Estimated by a model fitted to DFT

Calculations on a complex of substitutional Cd on the In sublattice and a W_In substitution in bixbyite In2O3 with estimated HSE06 yield a binding energy (Fermi level at the conduction band's bottom) of 1.37 eV.
With ML-HSE06, we obtain for Pd on the Si site paired with substitutional S on the Si sublattice in diamond cubic Si a complex binding energy with E_F at the conduction band's bottom of 1.48 eV.
Calculations on the 1NN complex of the Mg-on-Sn substitution with C occupying one O site in rutile SnO2 [P42/mnm] with ML-estimated HSE06 yield a binding energy (positive if they attract) (between neutral defects) of 5.79 eV.
With ML-predicted HSE06, we obtain for the Fe interstitial and substitutional As on the Zn site side by side in wurtzite ZnO a binding energy (positive if they attract) (As_Zn(+1) + Fe_i(+1) → As_Zn–Fe_i(+2)) of -0.08 eV.